Sr2AgF7 (space group P-1) by ML-r2SCAN meta-GGA => high-frequency dielectric constant ε_∞ (r2SCAN) 2.86
HfK₄S₄ (space group P4₂/nmc) by ML-r2SCAN meta-GGA => optical permittivity ε_opt 3.14